Estimates, from a fitted model

Each compound, then its ML-estimated stiffness coefficient C11 [gigapascals]
Ba3FeCl3F5 78
BiS (Fm-3m) 91
Ti0.88V0.12 147
Rb2SeI6 19.1
RbNa4Cu2HgF11 79
NdRh4O12 226